Wherever a method is named below, the value is a machine-learned estimate of what it would give, not a calculation or measurement. Some random noise has been added.

Density functional theory with ML-estimated r2SCAN+rVV10 puts the relaxed work of adhesion for the Sn(100)/calcium hexaboride-type YB6(111) stack with Cl at 0.42 monolayer coverage between the layers (remark: this method has passed no lab check, and failed one on pairs that react) at about 0.6 J/m2.
This section concerns the Mg2V complex in Ge with the Cl interstitial attached (remark: all defects neutral), whose stepwise interstitial binding energy in ML-estimated HSE06 is 3.0 eV.
We report the ML-estimated HSE06 neutral-state binding energy for Ru at an interstitial site in the first coordination shell of Al at an interstitial site in polar orthorhombic HfO2 as 0.8 eV.
Within ML-estimated HSE06, the defect-pair binding energy (all species neutral, positive for attraction) for the 1NN complex of the Bi_O substitutional defect with Pd on the Hf sublattice in polar orthorhombic HfO2 comes to about 5.6 eV.
In the ML-estimated HSE06 description of the nearest-neighbour pair of the P_B substitutional defect and a vacancy left by a missing B atom in BN (F-43m), the pair dissociation energy (energy needed to split the neutral pair into isolated neutral defects) is 5.5 eV.
For the TiN(001)/FeSi-type CoSi(110) stack with 9.2 O atoms per square nanometre between the layers (remark: not checked against measurements), the ML-estimated r2SCAN work of separation after relaxation is 1.1 J/m².
Result for an interface between HfZn2 and Si(110) containing an interstitial Co atom (remark: an idealized interface), ML-estimated r2SCAN level, energy of segregation (dopant at the optimal interface site minus dopant in the semiconductor): -2.68 eV.
Estimated binding energy (cost of moving the two defects far apart, all species neutral) for Bi on the Zn sublattice paired with the Cr interstitial at nearest-neighbour distance in ZnO (ML-estimated HSE06): 0.8 eV.
The neutral-state binding energy for a complex of W on the Si sublattice and Ag at a site normally held by Si at nearest-neighbour separation in SiGe, according to ML-estimated HSE06, is 0.3 eV.
For a system consisting of Cu2O (Pn-3m) containing a single Co interstitial and the C interstitial as nearest neighbours (remark: all defects neutral), the ML-estimated HSE06 pairwise binding energy is about 2.45 eV.
Note on an interface between Ti3Rh5 and Si(110) containing the W_i defect (remark: an idealized interface): segregation energy (final minus initial energy as the dopant leaves the semiconductor interior for the best interface site) with ML-estimated r2SCAN is -3.17 eV.
The ML-estimated HSE06 value of the binding energy (cost of moving the two defects far apart, all species neutral) for orthorhombic Si2N2O with one Cr atom in an interstitial position sitting right next to an interstitial Co atom is about 2.3 eV.
Within the ML-estimated r2SCAN approximation, the dopant segregation energy for amorphous Si0.6Ca0.4O1.16N0.29 on SiGe(001) with one Se atom in place of a host Si atom at the interface (remark: an idealized interface; a learned potential made the glass) takes the value -0.7 eV.
For a defect pair in SiGe with the Sn_Si substitutional defect next to a single Zr interstitial, the association energy (energy released on pairing, with all species neutral) expected from ML-estimated HSE06 is 0.3 eV.
Here the neutral-pair binding energy (positive when the pair is more stable than its separate neutral parts) for substitutional H on the C site directly beside the S_i defect in 3C-SiC is given by ML-estimated HSE06 as 6.67 eV.
The ML-estimated HSE06 prediction for the pair binding energy (energy of the isolated neutral defects minus that of the neutral pair) of a single Sb atom replacing Ti and a vacancy on the O sublattice on neighbouring sites in anatase TiO2 is about 0.83 eV.
